Estimated by a model fitted to DFT

HfO2 (Pca21), complex formed by a Re substitutional on Hf and a Cu interstitial by surrogate HSE06 -> E_bind (energy cost of separating the pair) for (Re_{Hf}–Cu_{i})^5+ from Re_{Hf}^3+ + Cu_{i}^2+ -0.86 eV
4H-SiC (P63mc), migration of the In interstitial, +1 charge state by ML-r2SCAN -> migration barrier 2.21 eV
Si-I, complex formed by a substitutional Ag atom and a substitutional Al atom by estimated HSE06 (remark: shallow levels aren't counted) -> (0/-) level relative to the valence band maximum 0.62 eV